Machine-learning estimates (not simulated directly)

| Formula | Space group | Case | Functional | Remark | Ionization potential [eV] |
|---|---|---|---|---|---|
| ordered Ga<sub>0.6</sub>Al<sub>0.4</sub>N | P6<sub>3</sub>mc | (0001) slab | ML-r²SCAN | - | 5.64 |
| TmSc<sub>2</sub>Pd<sub>2</sub>BrO<sub>8</sub> | Fd-3m | (1 1 0) slab | ML-r²SCAN | 4f levels left out | 5.48 |
| BaY<sub>2</sub>Te<sub>4</sub> | Pnma | (1 0 0) slab | ML-r²SCAN | - | 4.51 |
| Li<sub>2</sub>CaCdAl<sub>2</sub>N<sub>4</sub> | P2<sub>1</sub> | (2 0 -1) slab | ML-r²SCAN | - | 3.57 |